Machine-learning estimates for materials that may not exist:

Calculations on Y12TaGaSi4Ir3 (space group Pm) with ML-DFT-r2SCAN (remark: probably metallic, and in good metals electrons carry most of the heat) yield a minimum phonon thermal conductivity of 0.615 W/(m·K).
Calculations on ThPdBi (space group P4/nmm) with ML-DFT-r2SCAN yield a Young's modulus (Y) of 85 GPa.
With ML-r2SCAN shifted to the HSE06 gap, we obtain for K2ZnMo2O8 (space group P-3m1) an optical constant n at 589 nm of 1.89.
Calculations on Zn27Al9.4Nb6.4O57.2 glass with ML-r2SCAN with HSE06's shift (remark: a learned potential made the glass; this method failed a lab check) yield an index of refraction (n) for 633 nm light of 1.965.
Calculations on K4UPaPb2S8 (space group Pban) with ML-r2SCAN+rVV10 yield an estimated band-gap energy (incl. SOC) of 0.51 eV.
With ML-DFT-r2SCAN, we obtain for Tl3MgTiCl9 (space group P63) a magnetic moment per atom of 0.000 μB per atom.
With ML-r2SCAN+rVV10, we obtain for K3Sr2CaSb3 (space group Pnma) an effective hole mass along the crystallographic c axis of 3.1 m_e.
With ML-r2SCAN+U, we obtain for NiSbAsO4 (space group Pmc21) a log-log slope of magnetic moment versus volume of 0.03.
Calculations on BeAl4S7 (space group C2) with ML-DFT-r2SCAN yield a C12 of 32 GPa.
With ML-r2SCAN + spin-orbit coupling, we obtain for Sr2I2Se6 (space group P21/c) a spin-orbit-induced spin splitting in the valence band of 0.00 meV.
Calculations on V12AlW3 (space group Pmmm) with ML-DFT-r2SCAN yield a max. atomic-sphere spin moment ms of 0.57 μB.
With ML-r2SCAN+rVV10, we obtain for GeTe(111) [Fm-3m]/Pt2B(0001) [P63/mmc] a minimum interfacial distance of 2.57 Å.
Calculations on Sc2Fe4GaAl (space group Amm2) with ML-DFT-r2SCAN yield a reflectance at a wavelength of 450 nm of 50.2 %.
Calculations on Cs2CuSbH6 (space group I4/mmm) with ML-r2SCAN shifted to the HSE06 gap yield a photon energy at which the direct absorption coefficient reaches 10 μm⁻¹ of 2.99 eV.
Calculations on LaYAg3 (space group Cmcm) with ML-DFT-r2SCAN yield a resistivity–mean free path product (ρλ) of 16.5 ×10⁻¹⁶ Ω m².
Calculations on Ag3Te8Au9Se16 (space group R-3m) with ML-r2SCAN+rVV10 yield an estimated band gap volume deformation potential of 2.46 eV.
Calculations on Sr5Ca5La5Ni2Pt3 (space group R3m) with ML-r2SCAN+rVV10 yield an interband ε2 at 1 eV of 29.2.
Calculations on In4Te3Se3 (space group Cm) with ML-DFT-HSE06 yield an estimated band-gap energy (incl. SOC) of 1.39 eV.
Calculations on Pb5SeS4 (space group Cc) with ML-r2SCAN and r2SCAN+rVV10 yield a max. polar LO freq. of 231 cm⁻¹.
With ML-DFT-r2SCAN, we obtain for Mn6Sn2O (space group I41/a) a log-log slope of magnetic moment versus volume of 0.61.
With ML-r2SCAN+rVV10, we obtain for BaMg5Sb4 (space group P-3m1) a universal anisotropy index (5G_V/GR + KV/KR − 6) of 0.73.
With ML-DFT-r2SCAN, we obtain for IGe2 (space group P6222) a C13 of 11 GPa.
Calculations on Mg on Ga's site in Ga4SbAs3 (space group P-43m) (in the growth that favours it most) with ML-r2SCAN+rVV10 with HSE06 band edges (remark: further charges may be stable) yield an E_f(q = -1, EF = E_VBM) of 0.99 eV.
With ML-r2SCAN+rVV10 with HSE06 band edges, we obtain for AlGaN2(100) [Pmc21] [wurtzite (11-20)] covered by CuGaO2(01-12) [R-3m] an Ec(film) - Ec(substrate) of -0.91 eV.
With ML-r2SCAN+rVV10, we obtain for MnPt(101) [P4/mmm]/Ga2Te5(100) [I4/m] a minimum interfacial distance of 2.57 Å.
Calculations on GaNbO4 (space group I-4) with ML-DFT-HSE06 yield a reflectance in the transparent region below the gap of 0.0472.
Calculations on TaNi3(010) [Pmmn]/HgCdTe2(112) [P-4m2] [zincblende (110)] with ML-r2SCAN+rVV10 yield a dipole potential step across the interface of 0.30 eV.
Calculations on MnLi2Rh9 (space group P4/mmm) with ML-DFT-r2SCAN (remark: probably metallic, and in good metals electrons carry most of the heat) yield a minimum phonon thermal conductivity of 1.12 W/(m·K).
Calculations on SmCo14Ni2Pt5 (space group P6/mmm) with ML-DFT-r2SCAN yield a minimum Drude plasma frequency over polarization directions of 3.67 eV.
With ML-r2SCAN+rVV10 with HSE06 band edges, we obtain for Mn substituting for Mg (Mn_Mg) in MgCd3S4 (space group P-43m) (at the chemical potential limit most favorable to the defect) (remark: further charges may be stable) an E_f(q = -1, EF = E_VBM) of 3.59 eV.
With ML-r2SCAN+rVV10, we obtain for P10F20O2Si (space group P-1) an n-type DOS effective mass of 8.2 m_e.
Calculations on YNiPb (space group P-62m) with ML-DFT-r2SCAN yield a max. atomic-sphere spin moment ms of 0.26 μB.